Machine-learning estimates, not calculations

[surrogate HSE06 hybrid DFT] ordered Hf0.5Zr0.5O2 in Pc, C(O)-Mn(Zr) associate, modeled as an ordered alloy (remark: shallow levels aren't counted): E(4-/5-) - E_VBM = 4.96 eV
[ML-HSE06 hybrid DFT] monoclinic HfO2, P(O)-Sc(Hf) associate (remark: shallow levels aren't counted): E(2+/0) - E_VBM = 2.73 eV
[ML-HSE06 hybrid DFT] low quartz (SiO2), Be(i)-F(i) associate (remark: shallow levels aren't counted): E(1+/1-) - E_VBM = 6.21 eV
[ML-predicted HSE06 hybrid DFT] α-quartz GeO2 in P3121, Ca(Ge)-C(i) associate (remark: shallow levels aren't counted): E(1+/0) - E_VBM = 1.8 eV
[estimated HSE06 hybrid DFT] cubic diamond (C), Ga(C)-Te(C) associate (remark: shallow levels aren't counted): E(0/1-) - E_VBM = 4.45 eV
[ML-HSE06 hybrid DFT] bixbyite In2O3 in Ia-3, Cu(In)-Mo(In) associate (remark: shallow levels aren't counted): E(2+/1+) - E_VBM = 0.96 eV
[ML-predicted HSE06 hybrid DFT] h-BN in P63/mmc, Se(N)-Si(B) associate (remark: shallow levels aren't counted): E(1+/0) - E_VBM = 2.08 eV
[ML-predicted HSE06 hybrid DFT] monoclinic ZrO2 in P21/c, Ba on Zr's site next to Si on Zr's site (remark: shallow levels aren't counted): E(0/2-) - E_VBM = 1.89 eV
[ML-HSE06 hybrid DFT] diamond cubic Si in Fd-3m, Pt on Si's site next to interstitial Be (remark: shallow levels aren't counted): E(2+/1+) - E_VBM = 0.16 eV
[ML-estimated HSE06 hybrid DFT] alpha-Al2O3 in R-3c, Fe(Al)-K(i) associate (remark: shallow levels aren't counted): E(1-/2-) - E_VBM = 8.03 eV
[surrogate HSE06 hybrid DFT] α-GaN, Mn(Ga)-Re(Ga) associate (remark: shallow levels aren't counted): E(3+/2+) - E_VBM = 0.07 eV
[ML-HSE06 hybrid DFT] 4H-SiC in P63mc, Pt on Si's site next to a vacancy of Si (remark: shallow levels aren't counted): E(2-/3-) - E_VBM = 2.82 eV